ML-r2SCAN+rVV10 gives a bilayer of SiSe₂ (remark: this method failed a lab check) a work of separation of 0.25 J/m².
an ML model of the study of a defect (r2SCAN, against HSE06's band edges) predicts that oxygen in an interstitial position (Oᵢ) in cubic RuSi (ruthenium monosilicide) (space group P2₁3) (remark: further charges may be stable) has a defect's formation energy in mid-gap, under the growth that favours it of 4.1 eV.